These calculated values have been blurred a little, so none is exact

monoclinic ZrO2, Cl on O's site next to interstitial F; approximate HSE06 (remark: the host may rearrange around F_i(0); F_i can rearrange into a lower defect); E_B (neutral): 4.44 eV
monoclinic HfO2, Al_Hf-Cu_i complex; approximate HSE06; binding energy (positive if they attract) (Al_Hf(0) + Cu_i(+3) → Al_Hf–Cu_i(+3)): 1.32 eV